compound, theory, remark, result
Ge–Si0.875Ge0.09375Sn0.03125 heterointerface on Si0.5Ge0.5(001), ML-HSE06+SOC, this method failed a lab check, conduction band offset of Si0.875Ge0.09375Sn0.03125 with respect to Ge -0.53 eV
Al0.5Ga0.5As0.625Sb0.375–In0.625Ga0.375As0.8125P0.1875 heterointerface on InP(001), ML-HSE06+SOC, this method failed a lab check, conduction band offset of In0.625Ga0.375As0.8125P0.1875 with respect to Al0.5Ga0.5As0.625Sb0.375 -0.85 eV